Estimates, from a fitted model

Each compound, then its ML-estimated total thermal conductivity [W/(m K)]
HMo2O8Y, 2.94
LiY0.59Lu0.41F4, 4.25
KSrF3, 3.16
Cu0.88Ag0.1In0.96Zn0.04Te2, 2.44
In3La3Li2MnTe11, 0.78
AgAl2LiS4, 1.59
SrSm2S4, 1.66
Cd0.4Mn0.6Te, 1.63
Al4ErNaSe8, 1.09
NiS0.2O0.8, 11.8
AsNiSe3, 2.91
Sc2Ge2O7, 7.2
Cs4I6Sn, 0.315
BiCdLi, 2.51
AgCs5Fe2S5Se, 0.72
MgGeSb2, 6.5